| formula | functional | remark | result |
|---|---|---|---|
| a-Si25.8Ti5.4Al5.1O51N12.7 | ML-HSE06 hybrid DFT | a learned potential made the glass | estimated band gap (tail states included) 3.37 eV |
| a-Se-As-Sb (30 at.% As and 11 at.% Sb, balance Se) | ML-HSE06 hybrid DFT | a learned potential made the glass | estimated electronic gap not counting tail states 2.07 eV |
| a-Se-Ge-S (37 at.% Ge and 7 at.% S, balance Se) | ML-r²SCAN+D3 | a learned potential made the glass | estimated electronic gap not counting tail states 1.67 eV |
| amorphous Si70Sr18Ta12 oxide | ML-HSE06 hybrid DFT | a learned potential made the glass | estimated band gap (tail states included) 5.22 eV |
| a-Mg22.9Si14.1Sr7.1O51.5N4.5 | ML-r2SCAN meta-GGA | a learned potential made the glass | estimated band gap (tail states included) 3.43 eV |
| a-Se-As-Ge-Te (40 at.% As, 13 at.% Ge and 6 at.% Te, balance Se) | ML-HSE06 hybrid DFT | a learned potential made the glass | estimated electronic gap not counting tail states 1.95 eV |
| a-Se-As-Ga-Si (26 at.% As, 13 at.% Ga and 6 at.% Si, balance Se) | ML-r²SCAN+D3 | a learned potential made the glass | estimated electronic gap not counting tail states 1.71 eV |
| amorphous Si83Ti17 oxynitride with 36% N | ML-HSE06 hybrid DFT | a learned potential made the glass | estimated band gap (tail states included) 3.03 eV |
| a-Si20.2Al14.6Sc4.8O42.3N18.1 | ML-r2SCAN meta-GGA | a learned potential made the glass | estimated band gap (tail states included) 3.18 eV |
| amorphous Sb22Ge27S51 | ML-r²SCAN+D3 | a learned potential made the glass | estimated electronic gap not counting tail states 1.60 eV |
| a-Te-Se-Ga (31 at.% Se and 21 at.% Ga, balance Te) | ML-HSE06 hybrid DFT | a learned potential made the glass | estimated electronic gap not counting tail states 1.39 eV |
| amorphous Sc89Ti11 oxynitride with 28% N | ML-r2SCAN meta-GGA | a learned potential made the glass | estimated band gap (tail states included) 2.68 eV |